Estimates, from a fitted model

# ML-estimated thermal conductivity k [W/(m K)]; ML-estimated bulk modulus K [gigapascals]
Eu2OS2 = 2.09 85
Ti0.3021Ir0.7049O2 = 26.0 278
Hf0.75Si0.25O2 = 4.59 238
Tl3Ga7Ge2Te8 = 0.91 31.2
Ni6Pd3Cl2O15 = 4.06 96
EuTaO4 = 4.46 170
Sc2SeI2O11 = 1.41 45.0
K2Cr3TeO12 = 2.38 26.0
RbNbBr6 = 0.58 11.0
SiAs7Ag3 = 0.90 61
Zn2Pd3SeO10 = 4.53 84
KCdGe = 4.53 27.8
HfVAs = 9.1 155
PdS1.87O0.05 = 28.0 40.9
TmMn2Bi2 = 3.20 46.6
ZnNi2SnSe4 = 1.43 57
Li4SnS4 = 2.75 31.7
Mg0.96Tm0.001Mo1.039O4 = 2.73 84
KAgS = 1.07 32.6
Sc4LaInAsO3 = 6.6 103
LaTb2Ag3Te6 = 0.63 45.4
Mg3Ga2Ge0.1Si2.9O12 = 3.69 162
S0.9Se0.1 = 1.69 10.0
MgAsO3 = 4.85 83